# Neural-network predictions for possibly hypothetical materials

Task: estimate the ML-DFT (r2SCAN) result for Ta on top of 6H-SiC(000$\bar{1}$).
Answer: interfacial energy 0.9 J/m^2

Task: estimate the ML-DFT (r2SCAN) result for Mo2B on Ge(001).
Answer: interfacial energy 1.6 J/m^2